Fr3Ni2O4 (P2_1/m) by ML-r2SCAN+U => electron effective mass 21.4 m_0
C3H6N7NaO2 (C2/c) by ML-r2SCAN+rVV10 => electron effective mass 8.5 m_0
SrCa2GeSe4 (P2/m) by ML-r2SCAN+rVV10 => electron effective mass 0.37 m_0
CaZnOSe (Cm) by ML-r2SCAN => electron effective mass 0.256 m_0
Mn4(C2O4)(PO4)2 (P2_1) by ML-r2SCAN => electron effective mass 3.0 m_0
KNaTlBi (P4/nmm) by ML-r2SCAN+rVV10 => electron effective mass 0.211 m_0
Rb2SrCa2ZnF10 (P2_1/m) by ML-r2SCAN => electron effective mass 0.63 m_0
AlGaAsP (P6_3mc) by ML-r2SCAN+rVV10 => electron effective mass 0.34 m_0
Ag2HgBe3Ga2S8 (P1) by ML-r2SCAN => electron effective mass 0.29 m_0
C10H8CaO11Ba (P2/c) by ML-r2SCAN+rVV10 => electron effective mass 5.2 m_0
La3MnO6 (Cmc21) by ML-r2SCAN+U => electron effective mass 13.9 m_0
Cs2K3Na2Ag8V5O20 (I222) by ML-r2SCAN+rVV10 => electron effective mass 1.55 m_0
Mg2NiBr6 (P-31m) by ML-r2SCAN+U+rVV10 => electron effective mass 14.1 m_0
C26H34Br4Mn2 (P-1) by ML-r2SCAN+rVV10 => electron effective mass 12.6 m_0
In2Ge2S3 (R3m) by ML-r2SCAN+rVV10 => electron effective mass 0.37 m_0
C14H14FNO2 (P-1) by ML-r2SCAN+rVV10 => electron effective mass 7.1 m_0
AgMg3(NO3)4 (C2) by ML-r2SCAN => electron effective mass 15.7 m_0
Sr6NP3 (P-1) by ML-r2SCAN+rVV10 => electron effective mass 0.261 m_0
NaBa2PuO6 (P2_1/c) by ML-r2SCAN => electron effective mass 30 m_0
La4Th3Al4O18 (P2_12_12) by ML-r2SCAN, without spin-orbit coupling, over all directions => electron effective mass 3.0 m_0
K2YScS4 (P2/m) by ML-r2SCAN => electron effective mass 0.71 m_0
NaSn(SO4)2 (R-3) by ML-r2SCAN => electron effective mass 4.6 m_0
C12H8MnCl6O5 (P-1) by ML-r2SCAN+rVV10 => electron effective mass 6.9 m_0
PbAu2O4 (I41/a), carriers: electrons by ML-HSE06 with spin-orbit coupling where it matters, over all directions => electron effective mass 1.45 m_0